Rough figures, taken from calculations and perturbed at random

approximate HSE06 predicts that $\mathrm{Be_{C}}$–$\mathrm{Sn_{C}}$ in cubic diamond (carbon) has a (0/-1) charge transition level above the VBM of 5.19 eV. approximate HSE06 predicts that $\mathrm{Al_{B}}$–$\mathrm{B_{N}}$ in hexagonal boron nitride has a (-1/-2) charge transition level above the VBM of 4.53 eV. approximate HSE06 predicts that Cl on Te's site next to In on Cd's site in zinc-blende CdTe in F-43m has a (+2/0) charge transition level above the VBM of 0.93 eV. approximate HSE06 predicts that $\mathrm{C_{O}}$–$\mathrm{C_{O}}$ in m-zirconium dioxide (remark: a level of C_O–C_O may be missing) has a (+2/+1) charge transition level above the VBM of 3.53 eV. approximate HSE06 gives $\mathrm{Mg_{Si}}$–$\mathrm{v_{O}}$ in α-quartz silicon dioxide (remark: the host may rearrange around Mg_Si(0)) a complex binding energy (positive means attraction) for neutral pair from neutral constituents of 5.96 eV. approximate HSE06 gives $\mathrm{S_{As}}$–$\mathrm{v_{Ga}}$ in zinc-blende gallium(III) arsenide in #216 (remark: v_Ga can rearrange into a lower defect) a complex binding energy (positive means attraction) for neutral pair from neutral constituents of 1.74 eV. approximate HSE06 predicts that C on Ga's site next to F on N's site in wurtzite GaN in P63mc has a complex binding energy (positive means attraction) for $\mathrm{C_{Ga}}$[+1] + $\mathrm{F_{N}}$[+1] -> ($\mathrm{C_{Ga}}$–$\mathrm{F_{N}}$)[+2] of 2.16 eV. approximate r²SCAN gives B migration by the interstitial mechanism in InP in F-43m (zinc-blende, charge +1) a barrier to long-range migration in three dimensions of 0.71 eV.